# ML estimates for known or invented materials

ML-r²SCAN run on Rh5Ga2P [Pbam] finished: ρλ product along the best axis = 14.5 ×10⁻¹⁶ Ω m²
ML-r²SCAN run on ScAg5Zn4 [P4/mmm] finished: ρλ product along the best axis = 9.4 ×10⁻¹⁶ Ω m²
ML-r²SCAN run on Co6Ge2As [P-62m] finished: ρλ product along the best axis = 21.4 ×10⁻¹⁶ Ω m²
ML-r²SCAN run on Mg6HfZr5 [C2/m] finished: ρλ product along the best axis = 17.7 ×10⁻¹⁶ Ω m²
ML-r²SCAN run on LaSc2Pd6Au29 [Pm] finished: ρλ product along the best axis = 14.4 ×10⁻¹⁶ Ω m²
ML-r²SCAN run on NaBa3O [P63/mmc] finished: ρλ product along the best axis = 35.1 ×10⁻¹⁶ Ω m²
ML-r²SCAN run on HfPt2Zn [I4/mmm] finished: ρλ product along the best axis = 42.1 ×10⁻¹⁶ Ω m²
ML-r²SCAN run on Am4Se7S [P1] finished: ρλ product along the best axis = 19.5 ×10⁻¹⁶ Ω m²
ML-r²SCAN run on Se5GaSn3 [P63/mcm] finished: ρλ product along the best axis = 33.9 ×10⁻¹⁶ Ω m²
ML-r²SCAN run on YAlGaPt2 [I4/mmm] finished: ρλ product along the best axis = 9.0 ×10⁻¹⁶ Ω m²
ML-r²SCAN run on Sc5Ni2Bi [I4/mcm] finished: ρλ product along the best axis = 25.8 ×10⁻¹⁶ Ω m²
ML-r²SCAN run on Hf2CoNi6 [C2/m] finished: ρλ product along the best axis = 12.6 ×10⁻¹⁶ Ω m²